Throughout this document, values are a machine-learned model's estimates of what the named functional would produce, not calculations or measurements. Some random noise has been added.

In the surrogate DFT-HSE06 description of interstitial O attached to a monovacancy with one C substituted in its first shell in diamond-cubic Ge (Fd-3m) (remark: all defects neutral), the interstitial trapping energy is 1.73 eV.
In this work, the complex binding energy for neutral pair from neutral constituents (energy released on pairing) for the Fe interstitial paired with a Zn atom occupying a Si lattice site (Fe_i–Zn_Si) in zinc-blende Si0.5Ge0.5 (chemically ordered alloy) at the surrogate DFT-HSE06 level is 1.9 eV.
The short answer is that the surrogate DFT-HSE06 interstitial binding energy (relative to the existing neutral cluster and a distant neutral interstitial, positive if bound) for a vacancy with three As on neighbouring lattice sites in diamond cubic Si (Fd-3m) after capturing one Sc atom in an interstitial position is 3.2 eV.
Here the pairing energy for neutral defects (positive means attraction) for the (In_Si + N_i) complex in Si is given by surrogate DFT-HSE06 as 1.1 eV.
The surrogate DFT-HSE06 prediction for the E_bind (energy cost of separating the pair) for neutral defects of F on Si's site next to interstitial Hf in diamond cubic Si (Fd-3m) is 3.01 eV.
For the binding energy (positive if they attract) (between neutral defects) of a complex of a Ni substitutional on Ge and a Pd substitutional on Si (Ni_Ge–Pd_Si) in zinc-blende Si0.5Ge0.5 (F-43m, long-range-ordered alloy), surrogate DFT-HSE06 yields 0.91 eV.
